Estimated by a model fitted to DFT

| Formula | Space group | System | Functional | Result |
|---|---|---|---|---|
| monoclinic HfO2 | - | Y_Hf-N_i pair | surrogate HSE06 | complex binding energy for total charge 0 0.56 eV |
| α-Al2O3 | - | complex of a single Re atom replacing Al and a single W atom replacing Al at nearest-neighbour separation | estimated HSE06 | binding energy with pair and constituents neutral 1.01 eV |
| beta-Ga2O3 | C2/m | first-neighbour pair formed by a single Al atom replacing Ga and substitutional Ni on the Ga site | ML-HSE06 | binding energy (positive if they attract) (Al_Ga(0) + Ni_Ga(+1) → Al_Ga–Ni_Ga(+1)) -0.04 eV |
| germanium | - | substitutional vanadium next to substitutional As | surrogate HSE06 | complex binding energy (Fermi energy at the valence band edge, positive if bound) -0.07 eV |
| C | Fd-3m | Bi_C-Li_i complex | ML-predicted HSE06 | binding energy of the neutral pair 3.59 eV |
| silicon | - | first-neighbour pair formed by the Mn interstitial and the Cl interstitial | surrogate HSE06 | complex binding energy with E_F at the conduction band's bottom 1.31 eV |
| 4H-SiC | - | Mn at an interstitial site and the Te_C substitutional defect on neighbouring sites | ML-predicted HSE06 | binding energy for Te_C(+2) + Mn_i(0) → Te_C–Mn_i(+2) 0.22 eV |
| rhombohedral LaAlO3 | - | complex of the Zr_Al substitutional defect and Mg at a site normally held by La at nearest-neighbour separation | ML-estimated HSE06 | binding energy (positive if they attract) (Mg_La(-1) + Zr_Al(+1) → Mg_La–Zr_Al(0)) 0.42 eV |
| zinc-blende GaAs | F-43m | Cl on As's site next to Si on Ga's site | ML-HSE06 | neutral-state association energy 0.43 eV |
| wurtzite AlN | - | first-neighbour pair formed by an extra Cr atom between lattice sites and a vacant Al site | surrogate HSE06 | binding energy (positive if they attract) (v_Al(-1) + Cr_i(+1) → v_Al–Cr_i(0)) 5.04 eV |
| rutile (TiO2) | - | Cl on O's site next to Li on Ti's site | surrogate HSE06 | pair binding energy at total charge 0 0.73 eV |
| litharge-type SnO | - | Mg occupying one Sn site and substitutional Zr on the Sn site side by side | ML-predicted HSE06 | binding energy (positive if they attract) (between neutral defects) 0.08 eV |
| zinc-blende GaP | - | Mg_Ga-Zr_Ga complex | ML-estimated HSE06 | E_B (neutral) 2.25 eV |
| MgO | Fm-3m | complex of La on the Mg sublattice and substitutional Al on the Mg site at nearest-neighbour separation | ML-HSE06 | binding energy (positive if they attract) (Al_Mg(+1) + La_Mg(+1) + e⁻ → Al_Mg–La_Mg(+1)) -0.07 eV |
| alpha-quartz SiO2 | P3221 | complex of a Se atom occupying an O site and a vacant Si site | ML-predicted HSE06 | complex binding energy with E_F at mid-gap 6.75 eV |